Estimated by a model fitted to DFT

A nearest-neighbor P_Si–Beᵢ pair in low quartz (SiO₂) was studied in estimated HSE, where its binding energy (> 0 is attractive) for Fermi energy at mid-gap equals 0.17 eV. A nearest-neighbor Fe_In–P_In pair in ZB InP was studied in ML-HSE, where its binding energy (> 0 is attractive) for neutral pair from neutral constituents equals 0.81 eV.